Machine-learning estimates for real and hypothetical materials (not calculations):

We ran ML-r2SCAN with HSE06 band edges on Li on Ca's site in CaAl2O4 in P21/m (remark: further charges may be stable) and found that its transition level above valence band (0/-1) is 1.24 eV.
When the Bi_Se defect in Zr₂N₂Se in P6₃/mmc is calculated with ML-HSE06 (remark: further charges may be stable), the transition level above valence band (0/-1) is 0.62 eV.
We ran ML-r2SCAN+rVV10 with HSE06 band edges on the Br_Se defect in YAlSe₃ in Ama2 (remark: further charges may be stable) and found that its transition level above valence band (0/-1) is 2.66 eV.
When the Tm_Mo defect in α-Bi₂Mo₃O₁₂ is calculated with ML-HSE06 (remark: further charges may be stable; 4f levels left out), the transition level above valence band (0/-1) is 1.14 eV.
We ran ML-HSE06 on the Mg_In defect in YInO₃ in P6₃cm (remark: further charges may be stable) and found that its transition level above valence band (0/-1) is 0.87 eV.
When the Mg_In defect in In₂AsP in I4̄2d is calculated with ML-r2SCAN+rVV10 with HSE06 band edges (remark: further charges may be stable), the transition level above valence band (0/-1) is 0.02 eV.
When the Agᵢ defect in GdAgTe₂ in P4̄2₁m is calculated with ML-r2SCAN with HSE06 band edges (remark: further charges may be stable), the transition level above valence band (0/-1) is 1.58 eV.
We ran ML-HSE06 on O on F's site in YF3 in Pnma (remark: further charges may be stable) and found that its transition level above valence band (0/-1) is 4.32 eV.
When the O_F defect in BaZnAsF in P4/nmm is calculated with ML-r2SCAN with HSE06 band edges (remark: further charges may be stable), the transition level above valence band (0/-1) is 0.02 eV.
We ran ML-DD-RSH-CAM on the Hᵢ defect in InNbO₄ in I4̄ (remark: further charges may be stable) and found that its transition level above valence band (0/-1) is 6.66 eV.
We ran ML-HSE06 on the Sb_In defect in InGaS₂ in Pmn2₁ (remark: further charges may be stable) and found that its transition level above valence band (0/-1) is 2.01 eV.
When F on O's site in Sr3InRhO6 in R-3c is calculated with ML-HSE06 (remark: further charges may be stable), the transition level above valence band (0/-1) is 2.83 eV.